{"formula": "monoclinic YTi2TaO8", "sg": "Pm", "xc": "ML-DFT (r2SCAN)", "hole effective mass [m0]": 3.04}
{"formula": "rhombohedral K2TeW5O19", "sg": "R3c", "xc": "ML-DFT (r2SCAN)", "hole effective mass [m0]": 4.9}
{"formula": "cubic Zn2Sn3O8", "sg": "P4332", "xc": "ML-DFT (r2SCAN)", "hole effective mass [m0]": 6.8}
{"formula": "trigonal CoMnSc2O6", "sg": "P31m", "xc": "ML-r2SCAN+U", "hole effective mass [m0]": 5.6}
{"formula": "trigonal Si3B4Te2As3S2", "sg": "P3", "xc": "ML-r2SCAN+rVV10", "hole effective mass [m0]": 0.47}
{"formula": "cubic Be15WS16", "sg": "I-43m", "xc": "ML-DFT (r2SCAN)", "hole effective mass [m0]": 2.99}
{"formula": "monoclinic TcH2Br6", "sg": "C2/c", "xc": "ML-r2SCAN+rVV10", "hole effective mass [m0]": 6.6}
{"formula": "tetragonal CaMnF4", "sg": "P4/nbm", "xc": "ML-r2SCAN+U", "hole effective mass [m0]": 12.7}
{"formula": "orthorhombic Rb2NiWS4", "sg": "Fddd", "xc": "ML-r2SCAN+rVV10, without spin-orbit coupling, averaged at 300 K", "average effective mass of holes [m0]": 2.60}
{"formula": "cubic C12H10Li2O6", "sg": "P4332", "xc": "ML-r2SCAN+rVV10", "hole effective mass [m0]": 10.8}
{"formula": "triclinic BaCrTeO6", "sg": "P-1", "xc": "ML-r2SCAN+U", "hole effective mass [m0]": 9.6}
{"formula": "orthorhombic dicalcium diarsenate", "sg": "Imma", "xc": "ML-DFT (r2SCAN)", "hole effective mass [m0]": 1.97}
{"formula": "Na3Tl3Cd4I4Cl10", "sg": "P-1", "xc": "ML-r2SCAN+rVV10", "hole effective mass [m0]": 2.01}
{"formula": "triclinic La2Sc2In2Bi2Te3Se6", "sg": "P-1", "xc": "ML-DFT (r2SCAN)", "hole effective mass [m0]": 0.46}
{"formula": "Al7GaS12", "sg": "I212121", "xc": "ML-DFT (r2SCAN)", "hole effective mass [m0]": 1.96}
{"formula": "monoclinic ordered HgAl2Ge0.5Si0.5As4", "sg": "C2", "xc": "ML-r2SCAN+rVV10", "hole effective mass [m0]": 0.46}